Estimates for ideal, clean interfaces

TaIr3 (110) on top of KMgF3 (100)
functional: surrogate r2SCAN+rVV10
remark: this method failed a lab check: work of separation
work of interfacial separation: 1 J/m2

BaWO4 (112) on top of Si3Ge (110) [diamond structure (100)]
functional: surrogate r2SCAN+rVV10
work of interfacial separation: 1 J/m2

P42/mnm RuO2(100) on Cmcm HfGe2(021)
functional: surrogate r2SCAN+rVV10
work of interfacial separation: 2.5 J/m2

MgBe2N2 (0001) on top of MoSe2 (0001)
functional: surrogate r2SCAN+rVV10
work of interfacial separation: 0.4 J/m2

Cu2GeTe3 (101) on top of Ir4Si5 (100)
functional: surrogate r2SCAN+rVV10
work of interfacial separation: 1.7 J/m2

YSe (100) on top of LaCuOSe (102)
functional: surrogate r2SCAN+rVV10
remark: this method failed a lab check: work of separation
work of interfacial separation: 1.2 J/m2

CrO2 (110) on top of CuGaS2 (101)
functional: surrogate r2SCAN+rVV10
remark: this method failed a lab check: work of separation
work of interfacial separation: 0.9 J/m2

RbO (001) on top of KCl (100)
functional: surrogate r2SCAN+rVV10
work of interfacial separation: 0.2 J/m2

TiGa3 (101) on top of AgAlTe2 (110)
functional: surrogate r2SCAN+rVV10
remark: this method failed a lab check: work of separation
work of interfacial separation: 1.3 J/m2

PtSb (10-10) on top of RbAu (100)
functional: surrogate r2SCAN+rVV10
remark: this method failed a lab check: work of separation
work of interfacial separation: 1 J/m2

MoP (10-10) on top of Co2AlSi2 (11-20)
functional: surrogate r2SCAN+rVV10
work of interfacial separation: 2.6 J/m2

Zr2Si (001) on top of MgSe2 (100)
functional: surrogate r2SCAN+rVV10
remark: this method failed a lab check: work of separation
work of interfacial separation: 3.5 J/m2

bcc W (110) on top of Nb2C (011)
functional: surrogate r2SCAN+rVV10
work of interfacial separation: 3.8 J/m2

FeAs2 (101) on top of CsF (100)
functional: surrogate r2SCAN+rVV10
work of interfacial separation: 0.3 J/m2

bcc W (111) on top of BeTe (100)
functional: surrogate r2SCAN+rVV10
remark: this method failed a lab check: work of separation
work of interfacial separation: 2.8 J/m2

Nb2GaC (0001) on top of B6P (0001)
functional: surrogate r2SCAN+rVV10
remark: this method failed a lab check: work of separation
work of interfacial separation: 5.6 J/m2

HfIr3 (111) on top of hexagonal Co (10-10)
functional: surrogate r2SCAN+rVV10
work of interfacial separation: 4.6 J/m2

Cr3C (001) on top of WTe2 (001)
functional: surrogate r2SCAN+rVV10
work of interfacial separation: 1.8 J/m2

NiGe (001) on top of Ag3AsS3 (11-20)
functional: surrogate r2SCAN+rVV10
remark: this method failed a lab check: work of separation
work of interfacial separation: 1.2 J/m2

Ru2B3 (10-12) on top of LiTl (110)
functional: surrogate r2SCAN+rVV10
work of interfacial separation: 2.5 J/m2

ScRh3 (100) on top of InSb (110)
functional: surrogate r2SCAN+rVV10
remark: this method failed a lab check: work of separation
work of interfacial separation: 2.7 J/m2

Al (111) on top of TiAl (110)
functional: surrogate r2SCAN+rVV10
work of interfacial separation: 2.7 J/m2

Hf3AlN (010) on top of ZrB2 (10-11)
functional: surrogate r2SCAN+rVV10
work of interfacial separation: 4.6 J/m2

Ag(111) on HfGeO4(112) (scheelite structure)
functional: surrogate r2SCAN+rVV10
remark: this method failed a lab check: a work of adhesion's change between two substrates
work of separation (WoS): 1.1 J/m2